* La5Ga2Bi2 (space group Cmce, No. 64): ML-r2SCAN+rVV10 estimated band gap Eg 0.00 eV